Rough figures, taken from calculations and perturbed at random.

For a system consisting of a Fm-3m ZrC(100) contact on F-43m ZnS(100) (remark: this method failed a lab check: a barrier's change between two metals on one substrate), the approximate r2SCAN+rVV10 with HSE06 band edges hole barrier height is 1.28 eV.
Evaluating the hole barrier height for a Pm-3n Nb$_{3}$Au(110) contact on F-43m SiC(110) (remark: this method failed a lab check: a barrier's change between two metals on one substrate) with approximate r2SCAN+rVV10 with HSE06 band edges gives 1.83 eV.
Approximate r2SCAN with HSE06 band edges hole barrier height for a-ZrO$_{2}$ with a crystalline CuTc metal gate, interfacial oxygen 2 nm⁻² (remark: a learned potential made the glass; doubtful): about 3.05 eV.
When NbCo2Ga on AlGaSb2(110) (remark: this method failed its lab check) is treated with approximate r2SCAN with HSE06 band edges, the hole barrier height is about 0.11 eV.
Approximate r2SCAN+rVV10 with HSE06 band edges predicts the hole barrier height for a P-6m2 TaN(10-10) contact on Pnma Mg$_{2}$SiO$_{4}$(100) (remark: this method failed a lab check: a barrier's change between two metals on one substrate) to be about 2.6 eV.
Result for a P4/mmm TiAl(001) contact on P6$_{3}$mc InN(10-10) (remark: this method failed a lab check: a barrier's change between two metals on one substrate), approximate r2SCAN+rVV10 with HSE06 band edges level, hole barrier height: about 1.31 eV.
Evaluating the hole barrier height for a Pm-3m RuAl(111) contact on P-3m1 SnS$_{2}$(0001) (remark: this method failed a lab check: a barrier's change between two metals on one substrate) with approximate r2SCAN+rVV10 with HSE06 band edges gives 2.3 eV.
We report the approximate r2SCAN with HSE06 band edges hole barrier height for NbW on amorphous Al2O3 (remark: a learned potential made the glass; doubtful) as about 4.39 eV.
As for an I4$_{1}$md NbP(001) contact on R-3m SrCeN$_{2}$(10-14) (remark: this method failed a lab check: a barrier's change between two metals on one substrate), the hole barrier height with approximate r2SCAN+rVV10 with HSE06 band edges comes out at about 2.45 eV.
Density functional theory with approximate r2SCAN with HSE06 band edges puts the hole barrier height for Pd on CdS(000-1) (remark: this method failed a lab check: a barrier's change between two contacts on one III–V crystal; this method failed a lab check: a barrier's change between two nitrides or other such compounds on Si or Ge) at about 1.69 eV.
Within the approximate r2SCAN with HSE06 band edges approximation, the hole barrier height for the ZrVSi/4H-SiC(0001) interface (remark: this method failed its lab check) takes the value about 1.52 eV.
Using approximate r2SCAN with HSE06 band edges, we find that the hole barrier height for the ScSe/InAs(001) interface (remark: this method failed its lab check) is 0.60 eV.
If approximate r2SCAN+rVV10 with HSE06 band edges is used for a R-3m Sb(01-15) contact on C2/c PrNbO$_{4}$(22-1) (remark: this method failed a lab check: a barrier's change between two metals on one substrate; 4f levels left out), the resulting hole barrier height is 3.4 eV.
The entry for the Zn/H-terminated diamond(111) interface (remark: this method failed its lab check) records the approximate r2SCAN with HSE06 band edges hole barrier height as 0.3 eV.
Turning to the AuPb$_{2}$/AlGaSb$_{2}$(110) interface (remark: this method failed its lab check), the approximate r2SCAN with HSE06 band edges hole barrier height amounts to about 0.28 eV.
Based on approximate r2SCAN with HSE06 band edges, the hole barrier height for TiRu on β-Ga2O3(100) (remark: this method failed its lab check) is estimated at about 4.04 eV.
